Estimates for ideal, clean interfaces

{"formula": "hexagonal Tm(10-11) grown on hexagonal TaS2(0001)", "xc": "ML-estimated r2SCAN+rVV10", "work of separation [J/m²]": 3.28}
{"formula": "CrB-type NiB(010) grown on orthorhombic ScSi(010)", "xc": "ML-estimated r2SCAN+rVV10", "work of separation [J/m²]": 2.52}
{"formula": "CaO(001) (rock salt structure) covered by Rh(001)", "xc": "ML-estimated r2SCAN+rVV10", "remark": "this method failed a lab check: a work of adhesion's change between two substrates", "work of separation [J/m²]": 1.22}
{"formula": "orthorhombic ScGe(001) grown on PbFCl-type NdOCl(001)", "xc": "ML-estimated r2SCAN+rVV10", "remark": "this method failed a lab check: work of separation", "work of separation [J/m²]": 0.5}
{"formula": "WB(110) (α-MoB structure) covered by Na(110)", "xc": "ML-estimated r2SCAN+rVV10", "remark": "this method has passed no lab check, and failed one on pairs that react", "work of separation [J/m²]": 1.49}
{"formula": "orthorhombic GeSe(100) grown on rhombohedral SmSI(0001)", "xc": "ML-estimated r2SCAN+rVV10", "work of separation [J/m²]": 0.21}
{"formula": "orthorhombic FeP2(001) grown on rhombohedral LiCoO2(0001)", "xc": "ML-estimated r2SCAN+rVV10", "work of separation [J/m²]": 1.25}
{"formula": "Ca-terminated CaTiO3(010) (orthorhombic perovskite structure) covered by Cd(0001)", "xc": "ML-estimated r2SCAN+rVV10", "remark": "this method failed a lab check: a work of adhesion's change between two substrates", "work of separation [J/m²]": 0.55}
{"formula": "orthorhombic CaCl2(100) grown on rock-salt MgO(100)", "xc": "ML-estimated r2SCAN+rVV10", "work of separation [J/m²]": 0.21}
{"formula": "hexagonal Na3Sb(10-10) grown on trigonal Tm2O2S(0001)", "xc": "ML-estimated r2SCAN+rVV10", "work of separation [J/m²]": 0.58}
{"formula": "B2 TiTc(100) grown on hexagonal BN(0001)", "xc": "ML-estimated r2SCAN+rVV10", "remark": "this method failed a lab check: work of separation", "work of separation [J/m²]": 1.03}
{"formula": "WC-type MoP(10-11) grown on hexagonal LiPd(10-10)", "xc": "ML-estimated r2SCAN+rVV10", "work of separation [J/m²]": 3.23}